At the ML-r²SCAN level, a-Bi53Si47 (remark: a learned potential made the glass) shows a density ρ of 6.14 g/cm3.
At the ML-r²SCAN level, the Pt3Si/SiGe(110) contact shows an interface energy of -0.30 J m-2.
According to an ML model of a dielectric-dependent hybrid+SOC, the PbTiO3/AgTaO3 interface, coherently strained to (001)-oriented PrScO3 (remark: this method failed a lab check) has a VBO (PbTiO3 − AgTaO3) of 0.50 eV.
According to ML-r2SCAN with HSE06 band edges, a magnesium substitutional on gallium (MgGa) in BaGa4O7 in Pmn21, #31 (remark: further charges may be stable) has a transition level ε(0/-) measured from the VBM of 1.27 eV.
According to ML-r2SCAN+rVV10 with HSE06 band edges, the La2SiO5(−101)/Ga(010) interface has an n-type Schottky barrier of 2.64 eV.
According to ML-r²SCAN, C8Hf4NbTaW2 in P4mm, #99 has a Drude plasma frequency of 4.63 eV.
At the ML model of the study of a defect (r2SCAN, against HSE06's band edges) level, a copper interstitial defect (Cu_{i}) in BiGaO3 in R3c, #161 (remark: further charges may be stable) shows a defect formation energy at mid-gap under the most favorable growth conditions of 2.59 eV.
At the ML-r2SCAN with HSE06 band edges level, a magnesium substitutional on yttrium (MgY) in C3SeY2 in C2/m, #12 (remark: further charges may be stable) shows a transition level ε(0/-) measured from the VBM of 0.32 eV.